Machine-learning estimates for materials that may not exist (not calculations)

compound & symmetry & method & remark & result \\
\hline
NaSnPO$_3$F(OH) bilayer & - & ML-r2SCAN+rVV10 & this method failed a lab check & W$_{sep}$ 0.565 J/m2 \\
Co3SnB & P-62m & ML-r2SCAN meta-GGA & - & ω$_p$ 2.20 eV \\
YSn$_3$/diamond(110) Schottky junction & - & ML-r2SCAN meta-GGA & - & interfacial energy σ 3.77 J/m2 \\
LaCr$_3$(BO$_3$)$_4$ (lanthanum chromium borate) & R32, no. 155 & ML-r2SCAN+U and HSE06 & - & clamped-ion dielectric permittivity ε(∞) 3.75 \\